A machine-learned model estimated all of the following values to approximate the stated functional; they are not calculations or measurements. Some random noise has been added.

Within the ML-estimated r2SCAN meta-GGA approximation, the interface segregation energy for substitutional arsenic at the interface of Si(100) with an overlayer of NbC (remark: an idealized interface) takes the value -0.7 eV.
For the N_i defect at an interface site in the ScNiSi/Si(111) stack (remark: an idealized interface), the solute segregation energy (energy with the dopant at its preferred interface site less that with it in the semiconductor) expected from ML-estimated r2SCAN meta-GGA is -2.11 eV.
The ML-estimated HSE06 hybrid DFT prediction for the pair binding energy (neutral defects, isolated defects minus complex) of the complex formed by a substitutional W impurity at the Ge site and a Zr interstitial defect in zinc-blende Si<sub>0.5</sub>Ge<sub>0.5</sub> (an ordered alloy) is 2.25 eV.
Applied to a Se–Pt defect pair (Se_O–Pt_Al) in alpha-Al₂O₃, ML-estimated HSE06 hybrid DFT gives the association energy for neutral defects (positive if bound) as 1.38 eV.
Evaluating the best-site segregation energy (interface minus semiconductor interior) for a single chromium interstitial at the ZrVSi/Si(100) interface (remark: an idealized interface) with ML-estimated r2SCAN meta-GGA gives -2.25 eV.
Our ML-estimated HSE06 hybrid DFT estimate of the binding energy (positive if they attract) (between neutral defects) for the N_{i}–Sr_{Ge} pair in diamond-cubic Ge is 2.3 eV.
Based on ML-estimated HSE06 hybrid DFT, the binding energy (positive if they attract) (between neutral defects) for the P<sub>Si</sub>-Pt<sub>Si</sub> complex in zinc-blende Si<sub>0.5</sub>Ge<sub>0.5</sub> (#216, ordered alloy) is estimated at 1.1 eV.
We consider the H–Mn complex (H_O–Mn_i) in alpha-aluminum(III) oxide, for which the ML-estimated HSE06 hybrid DFT binding energy E_b for neutral defects (energy cost of separating the pair) is about 3.3 eV.
The ML-estimated r2SCAN meta-GGA prediction for the impurity-modified work of separation of the Ru(0001)-on-B-ended ScB<sub>2</sub>(11-21) interface carrying carbon at an areal density of 3.2 nm^-2 (remark: not checked against measurements) is 3.9 J/m2.
In the ML-estimated HSE06 hybrid DFT description of a complex of Ag in an interstitial position and Pd on the Ge site in zinc-blende Si₀.₅Ge₀.₅ (alloy in an ordered configuration), the pairing energy (neutral defects, positive = bound) is 1.7 eV.
We consider the W(110)/PtCoO<sub>2</sub>(11-20) junction incorporating a sheet density of 1.4e15 sulfur atoms per cm² (remark: not checked against measurements), for which the ML-estimated r2SCAN meta-GGA relaxed separation energy per unit area is 0.97 J/m2.
The ML-estimated r2SCAN meta-GGA value of the work of separation (relaxed separated slabs minus the joined interface, per unit area, with the impurity on its preferred side) for an interface holding 9.6 fluorine atoms per square nanometre between In(101) and NbB(010) (remark: not checked against measurements) is about 0.6 J/m2.
At the ML-estimated r2SCAN meta-GGA level, the relaxed adhesion energy (work per area to split the interface, minimized over which surface keeps the impurity) for W(110) in contact with CaZrO<sub>3</sub>(001) across an interface containing silicon at 7.6 atoms per nm² (remark: not checked against measurements) is 1.51 J/m2.
